Machine-learning estimates for known or invented materials (not calculations):

We ran ML-r2SCAN meta-GGA on the amorphous HfO<sub>2</sub>/largely disordered LuZr interface (remark: a learned potential made the glass; this method failed a lab check) and found that its effective work function is 3.41 eV.
We ran an ML model of the study of a defect (r2SCAN, against HSE06's band edges) on the point defect Mg<sub>Cu</sub> in Cu<sub>3</sub>PSe<sub>2</sub>S<sub>2</sub> (space group Pmn2<sub>1</sub>) (remark: further charges may be stable) and found that its defect's formation energy in mid-gap, under the growth that favours it is 1.20 eV.
When Ga<sub>2</sub>BiN<sub>3</sub> (space group Imm2) is calculated with ML-HSE06 hybrid DFT, the estimated band gap is 0.95 eV.
When La<sub>2</sub>BaMnO<sub>6</sub> (21-30) (space group R-3) is calculated with ML-r2SCAN+U, the surface energy is 1.02 J/m2.
When a-(Zr<sub>0.96</sub>Ti<sub>0.04</sub>)O<sub>2</sub> is calculated with ML-r2SCAN+rVV10 (remark: a learned potential made the glass), the Young's modulus is 140 GPa.
We ran ML-r2SCAN meta-GGA on CrPd<sub>14</sub>Cu (001) (space group P4/mmm) and found that its work function is 4.89 eV.
When the amorphous SiO<sub>2</sub>/Fe<sub>3</sub>Os interface is calculated with ML-r2SCAN meta-GGA (remark: a learned potential made the glass), the unrelaxed work of separation is 1.32 J/m².
When a substitutional nickel impurity at the erbium site in ErGd2O4Cl (space group P4/mmm) (in the growth that favours it most) is calculated with ML-r2SCAN with HSE06 band edges (remark: further charges may be stable), the formation energy with Fermi level in mid gap is 1.21 eV.